# Machine-learning estimates for possibly hypothetical materials (not first-principles results)

Crystal; Symmetry; Method; Electron effective mass [m0]
BeSe; F-43m; ML-r2SCAN+rVV10; 0.36
Cs2Th2SnTe6; C2/m; ML-r2SCAN meta-GGA; 1.04
Sn2Ge7Se10F12; Cm; ML-r2SCAN+rVV10; 0.69
Na3BiCd2O6; C2/m; ML-r2SCAN meta-GGA; 0.34
Li2Ba4Cd3P6; I41/amd; ML-r2SCAN+rVV10; 0.65
NaHCl2; Immm; ML-r2SCAN+rVV10; 0.46
Ra3Mg6Os2S2O21; Cmc21; ML-r2SCAN meta-GGA; 12.3
KTaSiO5; Cmmm; ML-r2SCAN meta-GGA; 1.04
AgCu3O2; I4132; ML-r2SCAN+U; 0.97
Na2NbI2Cl4; I4/mmm; ML-r2SCAN+rVV10; 2.42
Li2TlInCl6; R-3; ML-r2SCAN+rVV10; 0.99
Zn6Ca6Mg(CO3)13; P3121; ML-r2SCAN meta-GGA; 0.99
Ca2LaVO6; Pc; ML-r2SCAN meta-GGA; 4.4
BaSiN2; R3; ML-r2SCAN meta-GGA; 1.21
Rh3Ga5O12; Ia-3d; ML-r2SCAN, without spin-orbit coupling, over all directions; 2.19
Mo2OCl8; P1; ML-r2SCAN+U+rVV10; 10.4